Ho$_2$Mg$_3$Si in Pmm2, orthorhombic by ML-r2SCAN → shear modulus 37.3 GPa
RbScO$_2$ in Pna2$_1$, orthorhombic by ML-r2SCAN → energy of formation -2.91 eV per atom
amorphous Sb92Y8 oxide by ML-r2SCAN (remark: a learned potential made the glass) → formation energy -1.88 eV/atom
K$_2$Li$_2$HfS$_4$ in C2/m, monoclinic, H interstitial defect (H$_\text{i}$), in the growth that favours it most by ML-r2SCAN with HSE06 band edges (remark: further charges may be stable) → formation energy with Fermi level in mid gap 1.05 eV